{"compound": "AgCu2InS4", "space_group": "I-42m", "method": "ML-r2SCAN", "rigidity modulus [GPa]": 14.6}
{"compound": "V₂CuAgAs₄", "space_group": "P6₃/mmc", "method": "ML-r2SCAN", "rigidity modulus [GPa]": 34.4}
{"compound": "Ga₃NiPdPt₈Au₃", "space_group": "I4̄m2", "method": "ML-r2SCAN", "rigidity modulus [GPa]": 51}
{"compound": "CsWOF6", "space_group": "Cm", "method": "ML-r2SCAN+rVV10", "rigidity modulus [GPa]": 8.1}